Estimated by a model fitted to DFT

| Crystal | Theory | Remark | Result |
|---|---|---|---|
| Cu2GeTe3 (121) on Na3Sb (10-10) | estimated r²SCAN+rVV10 | this method failed a lab check: work of separation | separation work 0.75 J m⁻² |
| P4/nmm HfSiS(001) on Pnma GeS(100) | estimated r²SCAN+rVV10 | this method failed a lab check: work of separation | separation work 0.33 J m⁻² |
| ZrPtGe (001) on Ni3N (0001) | estimated r²SCAN+rVV10 | - | separation work 3.97 J m⁻² |
| PtTe (0001) on MgBe2N2 (10-11) | estimated r²SCAN+rVV10 | this method failed a lab check: work of separation | separation work 0.46 J m⁻² |
| ZrW2 (111) on ScNi2 (111) | estimated r²SCAN+rVV10 | - | separation work 5.23 J m⁻² |
| RuSi (100) on CaBr2 (010) | estimated r²SCAN+rVV10 | - | separation work 0.6 J m⁻² |
| hexagonal BN (0001) on BaZrO3 (110) | estimated r²SCAN+rVV10 | - | separation work 0.46 J m⁻² |
| Pm-3m Cu3Au(110) on Pm-3m TiIr3(100) | estimated r²SCAN+rVV10 | - | separation work 4.35 J m⁻² |
| V3Sn (100) on LaMg (100) | estimated r²SCAN+rVV10 | - | separation work 2.33 J m⁻² |
| P-3m1 Li2CeP2(0001) on Immm K2PtS2(011) | estimated r²SCAN+rVV10 | - | separation work 0.46 J m⁻² |
| RuAl (110) on Bi2O3 (010) | estimated r²SCAN+rVV10 | this method failed a lab check: work of separation | separation work 0.97 J m⁻² |
| Fm-3m BaF2(110) on I-42d CdSnAs2(101) | estimated r²SCAN+rVV10 | - | separation work 0.44 J m⁻² |
| Pm-3m ZrRh3(111) on Fm-3m Pt(110) | estimated r²SCAN+rVV10 | - | separation work 4.42 J m⁻² |
| Ru7B3 (11-20) on TaSi2 (10-10) | estimated r²SCAN+rVV10 | - | separation work 5.19 J m⁻² |
| Hf3Al3C5 (0001) on LaGa2 (10-12) | estimated r²SCAN+rVV10 | - | separation work 2.26 J m⁻² |
| P63mc MoN(10-10) on I-42d AgAlS2(101) | estimated r²SCAN+rVV10 | this method failed a lab check: work of separation | separation work 1.48 J m⁻² |
| Sr3V2O8 (01-12) on La2Hf2O7 (110) | estimated r²SCAN+rVV10 | - | separation work 1.01 J m⁻² |
| Cu6Sn5 (110) on SiGe (110) | estimated r²SCAN+rVV10 | this method failed a lab check: work of separation | separation work 1.83 J m⁻² |
| C2/m HgCdO2(11-1) on F-43m CdTe(110) | estimated r²SCAN+rVV10 | - | separation work 0.74 J m⁻² |
| Ni3Sn4 (001) on ZnTe (100) | estimated r²SCAN+rVV10 | this method failed a lab check: work of separation | separation work 0.93 J m⁻² |
| CrB4 (101) on Sc2C (10-10) | estimated r²SCAN+rVV10 | - | separation work 2.32 J m⁻² |
| P-62m TaN(11-20) on I4/mmm Ba2SnO4(001) | estimated r²SCAN+rVV10 | this method failed a lab check: work of separation | separation work 0.63 J m⁻² |
| WSi2 (110) on Y2BiO2 (103) | estimated r²SCAN+rVV10 | - | separation work 1.71 J m⁻² |
| hexagonal CdS (11-20) on Sr3GeO (100) | estimated r²SCAN+rVV10 | - | separation work 1.32 J m⁻² |
| Au (111) on an Al-terminated 211 MAX-structured Ta2AlC (0001) substrate | estimated r²SCAN+rVV10 | this method has passed no lab check, and failed one on pairs that react | ideal work of separation (W_sep) 3.28 J m⁻² |
| Al3Sc (111) on a Ta-terminated 211 MAX-structured Ta2AlC (0001) substrate | estimated r²SCAN+rVV10 | this method has passed no lab check, and failed one on pairs that react | ideal work of separation (W_sep) 3.94 J m⁻² |
| Pm-3m LuMg(100) on Pm-3m MgAg(100) | estimated r²SCAN+rVV10 | - | separation work 2.63 J m⁻² |
| Ru (10-10) on ZnAs (001) | estimated r²SCAN+rVV10 | this method failed a lab check: work of separation | separation work 2.94 J m⁻² |
| Os (0001) on In (001) | estimated r²SCAN+rVV10 | - | separation work 2.89 J m⁻² |
| HfSi (001) on RuO2 (100) | estimated r²SCAN+rVV10 | - | separation work 3.88 J m⁻² |
| Co2FeSi (111) on TaGe2 (10-10) | estimated r²SCAN+rVV10 | - | separation work 4.42 J m⁻² |
| Cu (111) on Hf3AlN (001) | estimated r²SCAN+rVV10 | - | separation work 3.36 J m⁻² |